Within ML-HSE06 with spin-orbit coupling where it matters, averaged at 300 K, over all directions, MgZnBe₂O₄ (space group No. 20) is found to have an average hole effective mass (HSE06) of 2.04 m_0. Within ML-DFT-HSE06, the (170) facet of BaLaCuS₃ (space group No. 63) (from the bulk band edges) is found to have an IP of 5.18 eV. Within ML-DFT-r2SCAN, Y₃Mg₃PdPtIr (space group No. 174) is found to have a compression modulus of 87 GPa. ScTi3Co2 (space group Pmc21) was studied in ML-DFT-r2SCAN, where its formation energy per atom equals -0.17 eV per atom. the KₓNa₁₋ₓTaO₃ (x = 0.5)/lead titanate heterojunction on KTaO₃(001) was studied in an ML model of a dielectric-dependent hybrid+SOC (remark: this method failed a lab check), where its valence band step from PbTiO₃ to K₀.₅Na₀.₅TaO₃ equals -1.21 eV. The (101) surface of Sc2SiSe (space group P4/mmm) was studied in ML-DFT-r2SCAN, where its γ_surf equals 0.93 J/m^2. Mo on O's site in TiSn2O4 (space group P42/mbc) (in the growth that favours it most) was studied in ML-r²SCAN with HSE06 band edges (remark: further charges may be stable), where its ΔH_f (E_F = E_VBM + E_g/2) equals 4.09 eV. Within ML-r²SCAN+rVV10, a lead(111) coating on barium fluoride (110) (fluorite type) (remark: this method failed a lab check) is found to have a work of separation of 0.27 J/m^2. Gadolinium hopping between interstitial positions in GdInSe₂ (space group No. 166) (ion charge: 1, path: the easiest) was studied in ML-HSE06 on a learned potential's paths, where its migration energy barrier equals 1.25 eV. Within ML-DFT-r2SCAN, NaInAlSbO₆ (space group No. 4) (temperature: 300) is found to have a Tr(κ_L)/3 of the isotopically pure material at 300 K (BTE, r2SCAN functional) of 5.9 W m-1 K-1. Within ML-r²SCAN+U, the (001) facet of SrMo₂O₂(P₂O₇)₂ (space group No. 14) (from the bulk band edges) is found to have an IP of 8.04 eV. Within ML-r²SCAN+rVV10, I-4m2 KGa3(112) on Fm-3m NiO(100) (remark: this method failed a lab check) is found to have a work of separation of 0.97 J/m^2. Within ML-r²SCAN+rVV10, the (0001) facet of IrTe (space group No. 166) is found to have a γ_surf of 0.24 J/m^2. Within ML-r²SCAN with HSE06 band edges, the point defect Al(Si) in Ca₄MgSi₂N₆ (space group No. 70) (remark: further charges may be stable) is found to have an acceptor ionization energy (−1/0) of 0.56 eV. Within an ML model of the study of adsorption in HSE06+D4 (starting from r²SCAN's structures), the (011) facet of LaCo₇O₁₂ (space group No. 15) is found to have a HSE06-D4 adsorption energy of OH of 0.36 eV. Within ML-r²SCAN+rVV10, Mg(0001) on Ti-ended Ti3SiC2(0001) (312 MAX structure) (remark: this method failed a lab check) is found to have a work of separation of 2.65 J/m^2. Within ML-DFT-r2SCAN, Sr₄N₂S (space group No. 63) (absolute temperature 300 K) is found to have a κ_L (isotopically pure) of 2.04 W m-1 K-1. a cubic PdCu₃(100) contact on rhombohedral AgScO₂(0001), fit 2 was studied in ML-r²SCAN+rVV10 with HSE06 band edges (remark: this method failed a lab check), where its n-type barrier height equals 2.72 eV. the NaₓAg₁₋ₓNbO₃ (x = 0.5)/strontium titanate heterojunction on K₀.₅Ag₀.₅TaO₃(001) was studied in an ML model of a dielectric-dependent hybrid+SOC (remark: this method failed a lab check), where its conduction band step from Na₀.₅Ag₀.₅NbO₃ to SrTiO₃ equals 0.48 eV. Within ML-DFT-r2SCAN, Ca₂MgUS₆ (space group No. 14) is found to have an electron band mass of 17.0 m_0. The (110) facet of Tl₃NpF₇ (space group No. 8) was studied in ML-r²SCAN+U, where its γ_surf equals 0.22 J/m^2. CeThNi4Pt4S4 (space group P42/mnm) was studied in ML-DFT-r2SCAN, where its electrical resistivity at 300 K equals 66 uOhm cm. Within ML-HSE06+SOC, the In₀.₃₇₅Al₀.₁₈₇₅Ga₀.₄₃₇₅As/In₀.₈₇₅Ga₀.₁₂₅As₀.₉₃₇₅P₀.₀₆₂₅ heterojunction on InP(110) (remark: this method failed a lab check) is found to have a valence band step from In₀.₈₇₅Ga₀.₁₂₅As₀.₉₃₇₅P₀.₀₆₂₅ to In₀.₃₇₅Al₀.₁₈₇₅Ga₀.₄₃₇₅As of -0.18 eV. Within ML-r²SCAN+rVV10, orthorhombic calcium zirconate (001) covered by hexagonal molybdenum disulfide (0001) (remark: this method failed a lab check) is found to have a work of separation of 0.39 J/m^2. cubic ScPtSb(110) covered by tetragonal HgCdTe₂(100) [zincblende (110)], fit 2 was studied in ML-r²SCAN+rVV10 (remark: this method failed a lab check), where its work of separation equals 1.35 J/m^2. Co₂Ni₆PdPt₂ (space group No. 25) was studied in ML-DFT-r2SCAN, where its predicted energy gap equals 0.00 eV. Within ML-DFT-r2SCAN, Cr2NiIr2 (space group C2/m) is found to have a shear modulus of elasticity of 127 GPa. Within ML-DFT-HSE06, tribarium diantimonide (space group No. 206) is found to have a formation energy per atom of -1.15 eV per atom. Hf₂GaCu (space group No. 123) was studied in ML-DFT-r2SCAN, where its ω_p equals 4.46 eV. amorphous Fe₀.₆₉Nb₀.₀₉B₀.₂₂ alloy was studied in ML-DFT-r2SCAN (remark: a learned potential made the glass), where its density ρ equals 7.47 g/cc. a fcc copper(110) contact on β-Li₃Sb(111) was studied in ML-r²SCAN+rVV10 with HSE06 band edges (remark: this method failed a lab check), where its n-type barrier height equals 0.55 eV. Sc₆SiP₂Bi₃ (space group No. 12) was studied in ML-DFT-r2SCAN, where its ω_p equals 2.89 eV.